Estimates for ideal, clean interfaces

film of WTe$_{2}$ (001) (Pmn2$_{1}$) on PtAl (110) (P2$_{1}$3)
functional: estimated r2SCAN+rVV10
work of separation: 0.9 J/m²